Surrogate-model predictions (not calculations)

Q: What does ML-RPBE give for Y8C3N (10-14) [R-3m]?
A: The RPBE Ead(OH) is -2.6 eV.

Task: estimate the ML-RPBE result for the (110) facet of rhenium silicide ReSi [P4/nmm].
Answer: ΔE_H (RPBE) -0.3 eV

Task: estimate the ML-RPBE result for the (011) surface of Ta2CoB2 [Immm].
Answer: ΔE_C (RPBE) 1.1 eV

Q: What does an ML model of the study of adsorption in HSE06 (starting from r2SCAN's structures) give for Zn2SnGeN4 (010) [Pmn21]?
A: The energy of adsorption of CO from the Heyd–Scuseria–Ernzerhof (HSE06) functional is -0.5 eV.

Q: What does ML-RPBE give for the (10-1) surface of MgTi4N5 [C2/m]?
A: The ΔE_H (RPBE) is 0.3 eV.

Task: estimate the ML-RPBE result for the (410) surface of Fe3NiP3 [Pnma].
Answer: RPBE Ead(OH) -0.4 eV

Q: What does ML-RPBE give for the (100) surface of BeTaTe2 [P21/c]?
A: The ΔE_O (RPBE) is 0.6 eV.

Q: What does an ML model of the study of adsorption in HSE06+D4 (starting from r2SCAN+rVV10's structures) give for C16H10I2O2 (010) [Ibca]?
A: The adsorption energy E_ads of CO calculated using HSE06 with the D4 dispersion correction is -0.2 eV.

Task: estimate the ML model of the study of adsorption in HSE06 (starting from r2SCAN's structures) result for the (310) facet of chromium telluride Cr5Te4 [I4/m].
Answer: S adsorption energy (HSE06) -0.4 eV

Q: What does ML-RPBE give for the (311) surface of AgCr2S4 [Fd-3m]?
A: The ΔE_O (RPBE) is 0.7 eV.

Task: estimate the ML-RPBE result for the (001) surface of Ni3Co4Ge [I4/mmm].
Answer: ΔE_H (RPBE) -0.3 eV

Task: estimate the ML-r2SCAN meta-GGA result for the (12-30) surface of Mo15S19 [P63/m].
Answer: r2SCAN-calculated sulfur adsorption energy ΔE_S -0.2 eV